Surrogate-model predictions

TlF3(010) on HfSiO4(110); ML-r²SCAN+rVV10; work of separation 1.27 J/m²
WC(11-20) on CaSb2O6(10-11); ML-r²SCAN+rVV10 (remark: this method failed a lab check: work of separation); work of separation 2.76 J/m²
ScF3(110) on KYS2(10-14); ML-r²SCAN+rVV10; work of separation 0.58 J/m²
NbIr(101) on ScAlN2(110) [wurtzite (10-10)]; ML-r²SCAN+rVV10 (remark: this method failed a lab check: work of separation); work of separation 3.31 J/m²